# Properties predicted by machine learning for real and hypothetical materials (not first-principles results)

With ML-r²SCAN+rVV10, we obtain for Al3Sc(111) on YAlO3(001) (orthorhombic perovskite structure) (remark: this method failed a lab check) an interface separation energy of 1.43 J m⁻².